formula; functional; remark; conduction band discontinuity ΔE_c (positive if higher in SrHf0.25Sn0.75O3) [eV]
BiAlO3/SrHf0.25Sn0.75O3 interface on a (001) Ba0.5Pb0.5Sn0.5Ge0.5O3 substrate; an ML model of a dielectric-dependent hybrid + SOC; this method failed a lab check; 1.56